Calculated results with some random noise added

The Ta_Hf–Si_Hf center in m-HfO2 was studied in approximate HSE06 (remark: some electrons of Si_Hf–Ta_Hf(-3) may be the host's own; some electrons of Si_Hf(-2) may be the host's own), where its pair binding energy (Fermi energy at the conduction band edge, positive if bound) equals -0.42 eV.